Compound, Theory, Density [g/cm³]
a-Ga7Ge5Se88, an ML model of a learned potential, 4.14
amorphous 37.9Y2O3-45.5SiO2-16.6MgO (mol%), an ML model of a learned potential, 4.18
a-Si0.59Sc0.23La0.18O1.013N0.522, an ML model of a learned potential, 3.77
amorphous Mg30La26Ta23Si21 oxide, an ML model of a learned potential, 5.40
amorphous 91.3TeO2-8.7La2O3 (mol%), an ML model of a learned potential, 4.91
a-Ge39Se41Ga20, an ML model of a learned potential, 4.77
amorphous Ge12As10S78, an ML model of a learned potential, 2.37
a-Ge15Si6As7S72, an ML model of a learned potential, 2.24
a-As48Ge8Te44, an ML model of a learned potential, 5.17
a-Ge24Si15S30Se31, an ML model of a learned potential, 3.21
amorphous Si90Mg10 oxide, an ML model of a learned potential, 2.23
amorphous La49O29Ta22 oxynitride with 39% N, an ML model of a learned potential, 6.09
amorphous 62.1SiO2-28.3La2O3-9.7Ta2O5 (mol%), an ML model of a learned potential, 4.93
amorphous Si45As23Te28S4, an ML model of a learned potential, 3.96
amorphous Al60Si40 oxynitride with 8% N, an ML model of a learned potential, 2.67
amorphous 69.7Al2O3-13.8Ta2O5-16.5SiO2 (mol%), an ML model of a learned potential, 3.87